Estimated by a model fitted to DFT

At the estimated HSE06 level, a nearest-neighbor pair of Ti in place of one Hf atom and a Ta_Hf substitution in polar orthorhombic HfO2 shows a binding energy (positive if they attract) (Ta_Hf(+1) + Ti_Hf(+1) → Ta_Hf–Ti_Hf(+2)) of 0.03 eV.
According to ML-estimated HSE06, substitutional As on the Si sublattice paired with a Li atom at an interstitial site in diamond cubic Si has a reaction energy gain for As_Si(+1) + Li_i(+1) → As_Si–Li_i(+2) of -0.47 eV.
According to ML-HSE06, a nearest-neighbor pair of a lithium interstitial and an extra, interstitial lithium atom in α-quartz SiO2 has a complex binding energy for total charge 0 of 2.42 eV.
According to ML-predicted HSE06, a complex of a manganese interstitial and interstitial sodium in Hf0.5Zr0.5O2 in hafnia's polar orthorhombic form, with Hf and Zr in alternate (001) planes has a binding energy (Fermi level at the conduction band's bottom) of 0.36 eV.
At the ML-predicted HSE06 level, W on Ga's site next to interstitial F in wurtzite GaN shows a complex binding energy with E_F at the valence band's top of 0.24 eV.
According to surrogate HSE06, interstitial F next to interstitial Ni in baddeleyite (ZrO2) has an energy released by the reaction F_i(-1) + Ni_i(+1) → F_i–Ni_i(0) of 0.54 eV.
At the surrogate HSE06 level, the Pd_Si substitutional defect in the first coordination shell of a single C interstitial in 4H-SiC shows a reaction energy gain for Pd_Si(0) + C_i(+2) → Pd_Si–C_i(+2) of 1.55 eV.
According to ML-estimated HSE06, substitutional Se on the As sublattice paired with interstitial Li in zinc-blende GaAs has a complex binding energy with E_F at the conduction band's bottom of -0.12 eV.
At the ML-estimated HSE06 level, a complex of interstitial C and one As atom in place of a host Ga atom at nearest-neighbour separation in zinc-blende GaP shows a binding energy for E_F pinned at the conduction band's bottom of 0.96 eV.
According to ML-HSE06, Mg on the In site next to an extra, interstitial F atom in In0.5Ga0.5As, with In and Ga in alternate (001) planes (the real alloy is mostly random) has a binding energy of the pair in charge state -2 of -0.06 eV.
At the ML-estimated HSE06 level, the 1NN complex of the S monovacancy with a single Cl interstitial in 2H-MoS2 shows a fixed-charge binding energy for v_S(-1) + Cl_i(0) → v_S–Cl_i(-1) of 2.05 eV.
At the ML-estimated HSE06 level, a complex of a Ge_Al substitution and a nitrogen atom at an interstitial site in α-Al2O3 shows a binding energy (attraction positive) for Ge_Al(-1) + N_i(-1) → Ge_Al–N_i(-2) of 0.23 eV.
At the ML-estimated HSE06 level, interstitial H paired with Li at an interstitial site at nearest-neighbour distance in fluorite CaF2 shows a Fermi-level-dependent binding energy at mid-gap of -0.28 eV.
According to ML-HSE06, Si on Te's site next to interstitial Cu in zinc-blende ZnTe has a neutral complex dissociation energy of 1.92 eV.
At the ML-estimated HSE06 level, one Cl atom in place of a host O atom next to a single Ni interstitial in rhombohedral perovskite LaAlO3 shows a fixed-charge binding energy (q = -1) of 0.3 eV.
At the estimated HSE06 level, substitutional Al on the C sublattice paired with Se substituting for C in diamond (C) shows an energy lowering upon pairing, Al_C(-1) + Se_C(+1) → Al_C–Se_C(0) of 1.04 eV.